Machine-learned estimates follow: all values approximate what the named method would give, and none is a calculation or measurement. Some random noise has been added.

Based on ML-HSE06, the complex binding energy (sum of the two neutral formation energies minus that of the neutral pair) for a pair of adjacent defects in SiGe, ordered as zinc blende (the real alloy is random) comprising Ga occupying one Si site and Na on the Ge sublattice is estimated at 0.8 eV.
For the Pt interstitial at the Si(110) face beneath a layer of RhSi (remark: an idealized interface), we find the ML-r2SCAN solute segregation energy (energy with the dopant at its preferred interface site less that with it in the semiconductor) to be -1.94 eV.
Next is the nearest-neighbour pair of the Fe_i defect and Ni on the Ge sublattice in SiGe, ordered as zinc blende (the real alloy is random), where ML-HSE06 puts the defect binding energy (pair and separate parts all uncharged, positive means bound) at 2.0 eV.
We consider the Br_O substitutional defect next to one Au atom in place of a host In atom in InGaZnO4 (remark: all defects neutral), for which the ML-HSE06 pairwise binding energy is 2.3 eV.
Modelling a pair of adjacent defects in Ge (Fd-3m) comprising an extra Fe atom between lattice sites and Mo at an interstitial site with ML-HSE06, one finds that the binding energy (energy released when two neutral defects form a neutral pair) is 1.6 eV.
In the case of the CuAu(101)/C49-type TiSi2(010) interface with 1.4e15 atoms/cm² of F (remark: this method has passed no lab check, and failed one on pairs that react), the relaxed separation energy per unit area from ML-r2SCAN+rVV10 is 0.5 J/m².
For the 1NN complex of the Ti interstitial with the Be-on-Al substitution in AlN (P63mc), ML-HSE06 gives the binding energy (energy released when two neutral defects form a neutral pair) as 6.57 eV.
Using ML-r2SCAN+rVV10, we find that the relaxed separation work (lower of the values for leaving the impurity on the film or on the substrate) for a layer of Cr(110) on a substrate of WB(112) (α-MoB structure) with C impurities at 2.6e14 cm⁻² sandwiched between them (remark: this method has passed no lab check, and failed one on pairs that react) is about 3.75 J/m2.
The value we adopt for the ML-HSE06 binding energy (separated minus paired, all defects neutral) of the first-neighbour pair formed by an extra Co atom between lattice sites and an interstitial vanadium atom in SrTiO3 (I4/mcm) is about 0.7 eV.
The pairing energy (isolated neutral defects minus neutral pair, positive if bound) obtained with ML-HSE06 for a complex of Ca on the Si sublattice and one Sn atom in place of a host Si atom at nearest-neighbour separation in silicon is 0.36 eV.
For the B2Mg2V complex in Si (remark: all defects neutral), the total cluster binding energy expected from ML-HSE06 is 3.98 eV.
